Machine-learning estimates, not calculations

We ran surrogate hybrid DFT (HSE06) on a nearest-neighbor La_{Ga}–Mg_{Ga} pair in zinc-blende GaP and found that its association energy (La_{Ga}⁰ + Mg_{Ga}⁻ ⇌ (La_{Ga}-Mg_{Ga})⁻, > 0 is attractive) is 0.02 eV.